## BaHfSi3O9 (P-6c2), (0001) surface, from the bulk band edges
ML-DFT-r2SCAN results
ionization potential (IP): 3.81 eV

## InLa2N3(001) surface (C2/c, No. 15), from the bulk band edges
ML-DFT-r2SCAN results
ionization potential (IP): 4.17 eV